# ML estimates for possibly hypothetical materials

ML-r2SCAN with hybrid band edges predicts that amorphous B0.5Ti0.5O1.07N0.46 on 4H-SiC (remark: a learned potential made the glass; this method failed a lab check) has a conduction band offset (CBO, the insulator relative to the semiconductor) of -0.03 eV.
ML-r2SCAN with hybrid band edges gives the amorphous Y0.6Mg0.4O1.3–monolayer WS2 interface (remark: a learned potential made the glass; this method failed a lab check) a conduction band offset (CBO, the insulator relative to the semiconductor) of 3.03 eV.
ML-r2SCAN with hybrid band edges gives amorphous B0.9La0.1O1.29N0.14 on 4H-SiC (remark: a learned potential made the glass; this method failed a lab check) a conduction band offset (CBO, the insulator relative to the semiconductor) of 3.01 eV.
ML-r2SCAN with hybrid band edges gives the amorphous Hf0.9Ge0.1O1.9–4H-SiC interface (remark: a learned potential made the glass; this method failed a lab check) a conduction band offset (CBO, the insulator relative to the semiconductor) of 0.89 eV.
ML-r2SCAN with hybrid band edges gives the amorphous Sn0.3Si0.7O2–Ge interface (remark: a learned potential made the glass; this method failed a lab check) a conduction band offset (CBO, the insulator relative to the semiconductor) of 1.93 eV.
ML-r2SCAN with hybrid band edges gives the amorphous Nd0.7Ti0.3O1.65–4H-SiC interface (remark: a learned potential made the glass; this method failed a lab check; 4f levels left out) a conduction band offset (CBO, the insulator relative to the semiconductor) of 0.07 eV.
ML-r2SCAN with hybrid band edges gives the amorphous Si0.7La0.3O1.13N0.48–GaN interface (remark: a learned potential made the glass; this method failed a lab check) a conduction band offset (CBO, the insulator relative to the semiconductor) of 2.59 eV.
ML-r2SCAN with hybrid band edges predicts that the amorphous Tb2Er2O7–GaP interface (remark: a learned potential made the glass; this method failed a lab check; 4f levels left out) has a conduction band offset (CBO, the insulator relative to the semiconductor) of 1.23 eV.
ML-r2SCAN with hybrid band edges predicts that the amorphous Ta0.7Ti0.3O2.35–GaN interface (remark: a learned potential made the glass; this method failed a lab check) has a conduction band offset (CBO, the insulator relative to the semiconductor) of 1.03 eV.
ML-r2SCAN with hybrid band edges gives amorphous Si0.7Ca0.3O1.13N0.48 on 4H-SiC (remark: a learned potential made the glass; this method failed a lab check) a conduction band offset (CBO, the insulator relative to the semiconductor) of 1.89 eV.
ML-r2SCAN with hybrid band edges gives the amorphous Nb0.7Be0.3O2.05–4H-SiC interface (remark: a learned potential made the glass; this method failed a lab check) a conduction band offset (CBO, the insulator relative to the semiconductor) of -0.14 eV.
ML-r2SCAN with hybrid band edges gives amorphous Tb0.7Ti0.3O1.65 on GaAs (remark: a learned potential made the glass; this method failed a lab check; 4f levels left out) a conduction band offset (CBO, the insulator relative to the semiconductor) of 1.67 eV.
ML-r2SCAN with hybrid band edges predicts that the amorphous Ti0.8Nd0.2O1.9–Si interface (remark: a learned potential made the glass; this method failed a lab check; 4f levels left out) has a conduction band offset (CBO, the insulator relative to the semiconductor) of 0.35 eV.
ML-r2SCAN with hybrid band edges predicts that the amorphous Dy0.8La0.2O1.5–InGaP2 interface (remark: a learned potential made the glass; this method failed a lab check; 4f levels left out) has a conduction band offset (CBO, the insulator relative to the semiconductor) of 1.63 eV.
ML-r2SCAN with hybrid band edges predicts that the amorphous Ta0.7Y0.3O2.2–In2AsP interface (remark: a learned potential made the glass; this method failed a lab check) has a conduction band offset (CBO, the insulator relative to the semiconductor) of 2.50 eV.
ML-r2SCAN with hybrid band edges predicts that the amorphous In0.7Si0.3O1.65–GaN interface (remark: a learned potential made the glass; this method failed a lab check) has a conduction band offset (CBO, the insulator relative to the semiconductor) of -0.52 eV.
ML-r2SCAN with hybrid band edges gives amorphous Ca0.9B0.1O1.05 on 4H-SiC (remark: a learned potential made the glass; this method failed a lab check) a conduction band offset (CBO, the insulator relative to the semiconductor) of -0.45 eV.
ML-r2SCAN with hybrid band edges gives amorphous Hf0.8Be0.2O1.8 on GaN (remark: a learned potential made the glass; this method failed a lab check) a conduction band offset (CBO, the insulator relative to the semiconductor) of 1.99 eV.
ML-r2SCAN with hybrid band edges predicts that the amorphous AlYO3–InAlAs2 interface (remark: a learned potential made the glass; this method failed a lab check) has a conduction band offset (CBO, the insulator relative to the semiconductor) of 1.90 eV.
ML-r2SCAN with hybrid band edges predicts that the amorphous Ba0.8Ti0.2S1.2–4H-SiC interface (remark: a learned potential made the glass; this method failed a lab check) has a conduction band offset (CBO, the insulator relative to the semiconductor) of 0.19 eV.
ML-r2SCAN with hybrid band edges, after melting in r2SCAN gives the amorphous HfO2–Ga2AsP interface (remark: this method failed a lab check) a conduction band offset (CBO, the insulator relative to the semiconductor) of 1.68 eV.
ML-r2SCAN with hybrid band edges predicts that amorphous Si1O1.22N0.52 on SiGe3 (remark: a learned potential made the glass; this method failed a lab check) has a conduction band offset (CBO, the insulator relative to the semiconductor) of 3.38 eV.
ML-r2SCAN with hybrid band edges gives amorphous Si0.7Ba0.3O1.03N0.44 on 3C-SiC (remark: a learned potential made the glass; this method failed a lab check) a conduction band offset (CBO, the insulator relative to the semiconductor) of 2.92 eV.
ML-r2SCAN with hybrid band edges predicts that the amorphous Dy0.9Ta0.1O0.97N0.42–4H-SiC interface (remark: a learned potential made the glass; this method failed a lab check; 4f levels left out) has a conduction band offset (CBO, the insulator relative to the semiconductor) of -0.25 eV.
ML-r2SCAN with hybrid band edges predicts that the amorphous La0.6Zn0.4O1.3–InP interface (remark: a learned potential made the glass; this method failed a lab check) has a conduction band offset (CBO, the insulator relative to the semiconductor) of 1.87 eV.
ML-r2SCAN with hybrid band edges predicts that the amorphous B0.7Ti0.3O1.41N0.16–GaN interface (remark: a learned potential made the glass; this method failed a lab check) has a conduction band offset (CBO, the insulator relative to the semiconductor) of 1.81 eV.
ML-r2SCAN with hybrid band edges predicts that the amorphous Zn2B2O5–4H-SiC interface (remark: a learned potential made the glass; this method failed a lab check) has a conduction band offset (CBO, the insulator relative to the semiconductor) of 0.27 eV.
ML-r2SCAN with hybrid band edges gives the amorphous LaLuO3–GaN interface (remark: a learned potential made the glass; this method failed a lab check) a conduction band offset (CBO, the insulator relative to the semiconductor) of 1.59 eV.
ML-r2SCAN with hybrid band edges gives the amorphous Al0.6Si0.4O1.7–InGaAs2 interface (remark: a learned potential made the glass; this method failed a lab check) a conduction band offset (CBO, the insulator relative to the semiconductor) of 3.92 eV.
ML-r2SCAN with hybrid band edges gives the amorphous Hf0.5Zr0.5O1.71N0.19–GaN interface (remark: a learned potential made the glass; this method failed a lab check) a conduction band offset (CBO, the insulator relative to the semiconductor) of 1.26 eV.
ML-r2SCAN with hybrid band edges gives the amorphous SiHf–GaN interface (remark: a learned potential made the glass; this method failed a lab check) a conduction band offset (CBO, the insulator relative to the semiconductor) of 0.87 eV.
ML-r2SCAN with hybrid band edges predicts that the amorphous Zr0.7Mg0.3O1.7–Ge interface (remark: a learned potential made the glass; this method failed a lab check) has a conduction band offset (CBO, the insulator relative to the semiconductor) of 2.43 eV.